About these data: all values are estimated by a machine-learned model of the named method and are neither calculated nor measured. Some random noise has been added.

Note that the surrogate HSE06 binding energy for one Si atom in place of a host As atom with the Pd_B substitutional defect as its nearest neighbour in BAs (F-43m) (remark: all defects neutral) is about 0.74 eV.
In this work, the pair binding energy for an adsorbed F atom and N at a site normally held by Se on neighbouring sites in monolayer MoSe2 (remark: all defects neutral) at the surrogate HSE06 level is 1.3 eV.
Q: What is the surrogate HSE06 pair binding energy (energy of the isolated neutral defects minus that of the neutral pair) for Y on the Sr sublattice adjacent to the Br-on-O substitution in tetragonal SrTiO3? A: 1.39 eV.
Using surrogate HSE06, we find that the binding energy (separated minus paired, all defects neutral) for the first-neighbour pair formed by an adsorbed Zn atom and Se substituting for S in monolayer MoS2 is about 0.5 eV.
Property: pairwise binding energy; system: a pair of adjacent defects in wurtzite AlN comprising an empty Al lattice site and Se at a site normally held by N (remark: all defects neutral); surrogate HSE06 value: 6.32 eV.
According to surrogate HSE06, the complex binding energy (sum of the two neutral formation energies minus that of the neutral pair) for Sr occupying one Si site and the Fe_i defect side by side in SiC (P63mc) equals 3.1 eV.
The defect-defect binding energy for the P_S substitutional defect directly beside an extra Cu atom on the monolayer in monolayer MoS2 (remark: all defects neutral), according to surrogate HSE06, is 1.94 eV.
If you need the pair binding energy (energy of the isolated neutral defects minus that of the neutral pair) for the B_i defect immediately neighbouring a single Bi atom replacing C in 3C-SiC, surrogate HSE06 gives about 0.25 eV.
Note on the Cr_i defect directly beside one Fe atom in an interstitial position in rutile GeO2: pairing energy (isolated neutral defects minus neutral pair, positive if bound) with surrogate HSE06 is 0.4 eV.
For C substituting for Se and the Br_Se substitutional defect side by side in ZnSe (F-43m), the binding energy (energy released when two neutral defects form a neutral pair) at the surrogate HSE06 level of theory is 2.5 eV.
Surrogate HSE06 puts the pair binding energy for a pair of adjacent defects in AlN (P63mc) comprising substitutional O on the N site and the Pd_i defect (remark: all defects neutral) at about 1.6 eV.
The surrogate HSE06 value of the defect-pair binding energy for Si at a site normally held by As adjacent to Ca substituting for Ga in zinc-blende GaAs (remark: all defects neutral) is about -0.2 eV.
Turning to the 1NN complex of substitutional S with a single Zn interstitial in diamond, the surrogate HSE06 binding energy (cost of moving the two defects far apart, all species neutral) amounts to 1.4 eV.
Note that the surrogate HSE06 pair binding energy for the S-on-Sb substitution immediately neighbouring one Zn atom in an interstitial position in zinc-blende GaSb (remark: all defects neutral) is 0.94 eV.
Applied to the nearest-neighbour pair of an interstitial F atom and an extra Al atom between lattice sites in bixbyite Y2O3, surrogate HSE06 gives the association energy (energy released on pairing, with all species neutral) as 5.5 eV.
The surrogate HSE06 binding energy (neutral pair relative to its separate neutral parts, positive if bound) for one Pd atom in an interstitial position and the H_As substitutional defect side by side in GaAs is 2.3 eV.
Density functional theory with surrogate HSE06 puts the pairing energy (isolated neutral defects minus neutral pair, positive if bound) for a vacant Cd site as a nearest neighbour of an extra Au atom between lattice sites in CdTe (F-43m) at 2.0 eV.
